## Al3Zn3As4P (P1), temperature: 300
ML-DFT-r2SCAN results
average LTC at room temperature excluding isotope scattering, from r2SCAN Boltzmann transport calculations: 18.1 W/m-K

## La14YMg7Sb15 (Iba2)
ML-DFT-r2SCAN results
bulk modulus: 56 GPa

## AgScSnS4 (I-4)
ML-DFT-HSE06 results
predicted bandgap: 2.86 eV

## SrInAsF2 (P63mc)
ML-DFT-r2SCAN results
high-frequency dielectric constant: 5.40

## a-Si0.74Y0.26O0.935N0.623
an ML model of a learned potential results
ρ: 3.42 g/cm^3

## Mo70Zn14Sn16 metallic glass
ML-DFT-r2SCAN results
remark: a learned potential made the glass; the modulus is about 15% above a fully relaxed glass's
Young's modulus: 135 GPa

## ZnAlSbTe (R3m)
ML-r2SCANh results
high-frequency dielectric constant: 8.5

## RbHoO2 (10-14) (R-3m) on an AgInTe2 (110) (I-42d) substrate
ML-r2SCAN+rVV10 with HSE06 band edges results
remark: 4f levels left out
valence band lineup (film measured from the substrate): -1.27 eV

## CuSbTe2 (C2/c), (111) surface
ML-r2SCAN+rVV10 results
surface energy: 0.32 J/m²

## Bi (0001)/Hf-terminated orthorhombic perovskite-structured SrHfO3 (010)
ML-r2SCAN+rVV10 results
remark: this method failed a lab check
ideal work of separation: 0.45 J/m²

## In0.75Ga0.25As0.9375P0.0625/AlSb on InAs(001)
ML-HSE06 with spin–orbit coupling results
remark: this method failed a lab check
conduction band lineup (second layer measured from the first layer): 1.32 eV

## YScTe2Se2 (P21/c)
ML-DFT-r2SCAN results
average LTC at room temperature excluding isotope scattering, from r2SCAN Boltzmann transport calculations: 0.84 W/m-K

## Sr7LuV4CuSe2S17 (P-1), v_{Lu} center
ML-DFT-HSE06 results
remark: further charges may be stable
trap level E_t − E_v (0/−1): 0.82 eV

## Al0.5625Ga0.4375As0.3125Sb0.6875–HgxMg1−xSe (x = 0.6875) heterointerface, pseudomorphic on Zn0.625Cd0.375Se(001)
ML-HSE06 with spin–orbit coupling results
remark: this method failed a lab check
conduction band lineup (second layer measured from the first layer): -1.34 eV

## beryllium titanium phosphide (BeTiP2) (I-42d)
ML-r2SCAN+rVV10 results
rigidity modulus: 36.7 GPa

## yttrium scandium vanadium oxide (Y14ScV9O41) (P4/mbm)
ML-r2SCAN+U results
hole effective mass: 13.0 m0